Estimates, from a fitted model

Each compound, then its ML-estimated static dielectric constant
MnK4O10: 7.3
BaZn2Pd2O7 (Pmn21): 14.3
SnTi3O8: 47.2
InGaSe3: 11.1
DyH4Br3O11: 7.2
LiTaMgO4: 13.4
CaMn6NbNO23: 12.3
Ba2DyNbCe0.018O5.6776N0.3624: 42.9
Sr2GdNbO6 (I4/m): 33.1
Ba0.89Sr0.11MnO3: 33.8
Te0.99S0.01: 38.9
Bi2S1.8O1.2 (Pnma): 173
Li3SbB0.059C0.05O4.039: 10.4
Si(La3O5)4 (I23): 22.6
FeTmCl6: 6.4
Gd3Fe3Sb2Cl2O11: 12.9
ErZrAsO6: 15.6
CsTi0.1W1.9O6: 27.1
ZnNa(ReO4)3 (P63/m): 6.7
Na2Zn2TeO6: 10.0
NaAlMoO5: 10.9
Gd2CoPO6: 14.6
Nd3Ga5Se2O16: 12.4
Ca4LaS10B3: 11.2
DyZrTaO6: 25.4
GdAl2O4 (R-3m): 12.2
TiSe0.2O1.8 (Pbca): 47.9
K0.25Rb0.75ScO2: 15.1
Nb0.12Ta0.88BO4: 15.1
BeGaSiO4(OH): 7.0
TeS0.4O1.6 (P43212): 16.2
Zn2B2PbSe6: 13.4